compound	symmetry	case	functional	migration barrier [eV]
BaAg2Sb2	P4/nmm, #129	vacancy-mediated antimony self-diffusion, path: the easiest	ML-r2SCAN+rVV10 on a learned potential's paths	0.7